ML-r2SCAN+rVV10 predicts that a (11-20)-oriented surface of InGa₂Sb₃ in No. 156 has an E_surf of 0.57 J m⁻².

ML-DFT-r2SCAN gives V5Pt in P4/mmm a predicted E_gap of 0.00 eV.